Compound; Functional; Result
In0.5625Al0.4375As0.5625Sb0.4375/In0.875Al0.125As0.8125Sb0.1875 heterojunction, coherently strained to (001)-oriented InP; ML-HSE06 with spin–orbit coupling; predicted Eg(In0.5625Al0.4375As0.5625Sb0.4375) 0.94 eV
In0.5625Al0.4375P/In0.3125Al0.5Ga0.1875P on GaAs(001); ML-HSE06 with spin–orbit coupling; predicted Eg(In0.5625Al0.4375P) 2.19 eV
Zn0.375Cd0.625Se/In0.4375Al0.3125Ga0.25As heterojunction, coherently strained to (001)-oriented InP0.8125Sb0.1875; ML-HSE06 with spin–orbit coupling; predicted Eg(Zn0.375Cd0.625Se) 1.54 eV
In0.375Ga0.625As0.875Sb0.125/Cd0.75Mg0.25Te heterojunction, coherently strained to (001)-oriented CdTe; ML-HSE06 with spin–orbit coupling; predicted Eg(In0.375Ga0.625As0.875Sb0.125) 0.075 eV
In0.5Al0.5As/In0.75Ga0.25P heterojunction, coherently strained to (001)-oriented In0.125Al0.875Sb; ML-HSE06 with spin–orbit coupling; predicted Eg(In0.5Al0.5As) 0.67 eV
In0.1875Al0.125Ga0.6875N/In0.0625Al0.9375N heterojunction, coherently strained to (0001)-oriented ZnO; ML-HSE06 with spin–orbit coupling; predicted Eg(In0.1875Al0.125Ga0.6875N) 2.73 eV
Mg0.25Zn0.75O/Al0.25Ga0.75N heterojunction, coherently strained to (10−10)-oriented GaN; ML-HSE06 with spin–orbit coupling; predicted Eg(Mg0.25Zn0.75O) 3.10 eV
Al0.125Ga0.875As0.5625P0.4375/GaAs0.9375P0.0625 on InP(001); ML-HSE06 with spin–orbit coupling; predicted Eg(Al0.125Ga0.875As0.5625P0.4375) 1.00 eV
In0.1875Al0.0625Ga0.75As/Al0.25Ga0.75As0.375P0.625 heterojunction, coherently strained to (001)-oriented In0.0625Al0.9375As; ML-HSE06 with spin–orbit coupling; predicted Eg(In0.1875Al0.0625Ga0.75As) 1.10 eV
In0.3125Ga0.6875As0.75Sb0.25/In0.5Al0.5As0.5625P0.4375 heterojunction, coherently strained to (110)-oriented GaAs; ML-HSE06 with spin–orbit coupling; predicted Eg(In0.3125Ga0.6875As0.75Sb0.25) 0.56 eV
Si0.09375Ge0.84375Sn0.0625/Si0.25Ge0.75 heterojunction, coherently strained to (001)-oriented Ge; ML-HSE06 with spin–orbit coupling; predicted Eg(Si0.09375Ge0.84375Sn0.0625) 0.68 eV
GaAs0.25Sb0.75/In0.875Ga0.125As0.3125P0.6875 on InP(001); ML-HSE06 with spin–orbit coupling; predicted Eg(GaAs0.25Sb0.75) 0.64 eV
In0.1875Al0.6875Ga0.125As/In0.25Al0.5625Ga0.1875As0.3125P0.6875 on GaAs(110); ML-HSE06 with spin–orbit coupling; predicted Eg(In0.1875Al0.6875Ga0.125As) 1.73 eV
Si0.09375Ge0.90625/Si0.40625Ge0.59375 heterojunction, coherently strained to (110)-oriented In0.125Ga0.875As; ML-HSE06 with spin–orbit coupling; predicted Eg(Si0.09375Ge0.90625) 0.61 eV
InAs/In0.4375Al0.4375Ga0.125As0.3125P0.6875 on InAs0.75P0.25(001); ML-HSE06 with spin–orbit coupling; predicted Eg(InAs) 0.316 eV
InP/Cd0.125Mg0.875Se on Ge(001); ML-HSE06 with spin–orbit coupling; predicted Eg(InP) 1.43 eV